Estimated by a model fitted to DFT

With estimated r²SCAN+rVV10, we obtain for Pnma Cr3C(010) on C2/m Ta2Te3(20-1) a work of separation of 2 J/m².